Estimated by a model fitted to DFT

When RbCaF3(110) covered by NdMg2(110) is calculated with ML-r2SCAN+rVV10 (remark: this method failed a lab check: work of separation), the work of separation is 1.06 J/m². We ran ML-r2SCAN+rVV10 on BiGaO3(010) covered by Al(111) (remark: this method failed a lab check: work of separation) and found that its work of separation is 0.41 J/m². We ran ML-r2SCAN+rVV10 on Pm-3m ScRh3(111) on Pm-3m YbPd(111) and found that its work of separation is 2.96 J/m². When LaSe(100) covered by MoB2(10-14) is calculated with ML-r2SCAN+rVV10, the work of separation is 2 J/m². When Fm-3m Al(111) on Pm-3m Ca3BiN(100) is calculated with ML-r2SCAN+rVV10 (remark: this method failed a lab check: work of separation), the work of separation is 1.35 J/m². We ran ML-r2SCAN+rVV10 on orthorhombic CsPbBr3(010) covered by SrSnO3(001) and found that its work of separation is 0.67 J/m². We ran ML-r2SCAN+rVV10 on ZrRu(110) covered by Y3Ge5(001) and found that its work of separation is 2.88 J/m². When NaMgF3(001) covered by CoSi2(110) is calculated with ML-r2SCAN+rVV10 (remark: this method failed a lab check: work of separation), the work of separation is 0.62 J/m². We ran ML-r2SCAN+rVV10 on SrS(100) covered by InGaSb2(001) [zincblende (100)] and found that its work of separation is 0.7 J/m². We ran ML-r2SCAN+rVV10 on P-6m2 ZrTe(10-10) on F-43m TiPtSn(100) (remark: this method failed a lab check: work of separation) and found that its work of separation is 1.16 J/m². When ThN(111) covered by PrCd(111) is calculated with ML-r2SCAN+rVV10, the work of separation is 2 J/m². When ZnSe(110) covered by Pm(0001) is calculated with ML-r2SCAN+rVV10 (remark: this method failed a lab check: work of separation), the work of separation is 1.8 J/m². We ran ML-r2SCAN+rVV10 on BaSiN2(010) covered by NbGa3(001) (remark: this method failed a lab check: work of separation) and found that its work of separation is 0.57 J/m². When C2/c YNbO4(010) on P63mc InN(10-10) is calculated with ML-r2SCAN+rVV10, the work of separation is 0.78 J/m². When Sr2Nb2O7(010) covered by NiMnSb(110) is calculated with ML-r2SCAN+rVV10 (remark: this method failed a lab check: work of separation), the work of separation is 1.34 J/m². We ran ML-r2SCAN+rVV10 on C2/c Ba2ZnO3(001) on P63mc GaN(10-10) and found that its work of separation is 1.78 J/m². When Y(0001) on top of TaC(001) (rock salt structure) is calculated with ML-r2SCAN+rVV10 (remark: this method has passed no lab check, and failed one on pairs that react), the work of separation is 2.91 J/m². When ZrB12(100) covered by RhSi(100) is calculated with ML-r2SCAN+rVV10, the work of separation is 2.62 J/m². We ran ML-r2SCAN+rVV10 on Sc(0001) on top of LiAlO2(100) (γ-LiAlO2 structure) (remark: this method failed a lab check: a work of adhesion's change between two substrates) and found that its work of separation is 1.04 J/m². We ran ML-r2SCAN+rVV10 on hexagonal GaN(11-20) covered by ThTe(110) (remark: this method failed a lab check: work of separation) and found that its work of separation is 1.89 J/m². When Pm-3m TbZn(100) on P-421c Pd4S(001) is calculated with ML-r2SCAN+rVV10, the work of separation is 4.72 J/m². When Fd-3m YRh2(110) on P6/mmm HfB2(10-11) is calculated with ML-r2SCAN+rVV10, the work of separation is 4.09 J/m². When LaS(100) covered by LuIr2(100) is calculated with ML-r2SCAN+rVV10, the work of separation is 2.13 J/m². When Ir(111) covered by ThIr5(0001) is calculated with ML-r2SCAN+rVV10, the work of separation is 5.54 J/m². We ran ML-r2SCAN+rVV10 on NaCl(100) covered by BaHCl(001) and found that its work of separation is 0.22 J/m². When Ti4O5(100) covered by In(001) is calculated with ML-r2SCAN+rVV10, the work of separation is 1.46 J/m². When RbYS2(10-11) covered by Ni(111) is calculated with ML-r2SCAN+rVV10 (remark: this method failed a lab check: work of separation), the work of separation is 1.06 J/m². We ran ML-r2SCAN+rVV10 on W2C(010) covered by CoSn2(100) and found that its work of separation is 2.82 J/m². We ran ML-r2SCAN+rVV10 on Mn2Au(001) covered by Ni2Ge(100) and found that its work of separation is 3.21 J/m². When ScNi2(100) covered by V3Si(100) is calculated with ML-r2SCAN+rVV10, the work of separation is 4.82 J/m². We ran ML-r2SCAN+rVV10 on Pm-3m TmAu(111) on P63/mmc BaAgP(0001) (remark: this method failed a lab check: work of separation) and found that its work of separation is 1.38 J/m². When Zr5Te6(10-10) covered by NbSe2(0001) is calculated with ML-r2SCAN+rVV10, the work of separation is 0.49 J/m².